Learned estimates of DFT results for materials that may not exist (not calculations):

We ran ML-r2SCAN on the (010) surface of Pd3Te2 in Ibam and found that its work function is 4.8 eV.